Ga2HfTaN5 (Pm); ML-r²SCAN shifted to the HSE06 gap; 589 nm absorption coefficient due to k-conserving transitions 0 per μm